# Properties predicted by machine learning

ML-r²SCAN run on TaC/c-BN(001) finished: interface energy = 4.17 J m-2
ML-r²SCAN run on Sb3Pb/SiO2 (remark: a learned potential made the glass) finished: ideal work of separation with unrelaxed surfaces = 0.07 J m-2
ML-r²SCAN run on Rb4BeSnF8 (rubidium beryllium tin fluoride) (P-1) finished: ε∞ = 2.25
ML-r²SCAN run on YTiNbO6 (yttrium titanium niobium oxide) (P2_1/c) finished: mh = 3.6 m_e
ML-r2SCAN+rVV10 with HSE06 band edges run on single-layer phosphorene supported on In(001) (remark: this method failed a lab check) finished: Schottky barrier to the conduction band = 0.35 eV
an ML model of a dielectric-dependent hybrid with spin–orbit coupling run on junction between Ca0.5Pb0.5Zr0.5Hf0.5O3 and K0.5Ag0.5NbO3, coherently strained to (001)-oriented SrTiO3 (remark: this method failed a lab check) finished: conduction band offset ΔEc (positive if lower in Ca0.5Pb0.5Zr0.5Hf0.5O3) = -2.52 eV
ML-r2SCAN+rVV10 run on a-Al0.6Ta0.2Zr0.2O1.8 (remark: a learned potential made the glass) finished: energy of formation from the elements = -3.26 eV atom⁻¹
ML-r2SCAN+rVV10 run on C17H14BFN2O2 (P21) finished: mh = 7.4 m_e
ML-HSE06 run on Si3Bi10 (Pm) finished: E_form = 0.13 eV atom⁻¹
ML-r²SCAN run on SmCuBi2 intermetallic (R-3m) finished: electrical resistivity at 300 K = 30.4 μΩ-cm
ML-r²SCAN run on crystalline CrZr/Al2O3, interfacial oxygen 7 nm⁻² (remark: a learned potential made the glass; this method failed a lab check) finished: effective metal work function = 3.58 eV
ML-r2SCAN+rVV10 run on KNa3Al4Te6 (potassium sodium aluminum telluride) (C2/m), (20-1)-oriented surface finished: ionization potential = 4.23 eV